Rough figures, taken from calculations and perturbed at random

* quartz-type GeO2, Hf atom at an interstitial site in the +4 charge state: approximate r2SCAN long-range migration barrier (along [0 0 1]) 1 eV
* diamond-cubic Ge (space group Fd-3m), C replacing a Ge atom next to S in place of one Ge atom: approximate HSE06 fixed-charge binding energy (q = 0) 1.03 eV